Compound & Space group & Theory & Lowest free-carrier plasma energy [eV] \\
\hline
CuCaSr & #71 & ML-r²SCAN & 3.14 \\